Calculated results with some random noise added

1. orthorhombic YF₃, interstitial zirconium (Zrᵢ) diffusion, q = +4: approximate r²SCAN (remark: The lowest form's or the saddle's largest moves, in the smaller cell and then in HSE06, add up to over 0.8 Å, so HSE06's value is less sure) E_mig along [0 1 0] 1.79 eV
2. ZnSe in F-43m, Co migration by the interstitial mechanism, zinc-blende, charge +1, unpaired electrons: 2: approximate r²SCAN three-dimensional migration energy 0.18 eV
3. MgO, diffusion of the C(O)-Vac(O) complex, q = -2: approximate HSE06 three-dimensional migration energy 4.79 eV